These calculated values have been blurred a little, so none is exact

Within approximate hybrid DFT (HSE06), N on O's site next to Si on Hf's site in HfO2 (space group Pca21) (remark: N_O–Si_Hf(+4) has rearranged away from the named sites) is found to have a binding energy Eb (N_O^••• + Si_Hf^• → (N_O-Si_Hf)^••••, energy cost of separating the pair) of 3 eV.